Estimates, from a fitted model

ML-estimated melting point [K]:
Ag2HgSnS4 = 1104
K2CrF8 = 491
F = 78.0
Eu2Au2O5 = 1626
Y2Ni3S2 = 1517
Sm26Co8Si9 (P4/mbm) = 1219
PdAs3 = 960
Cd4Re2TeO14 = 1236
Br3NPr2 = 1270
HoGe3H5 = 763
InFe4F12 = 1157
KSiFO = 852
BaMoS4 = 1301
GdFeS3 (Pnma) = 1494
CrAlSi (Pnma) = 1517
VFeSi = 1816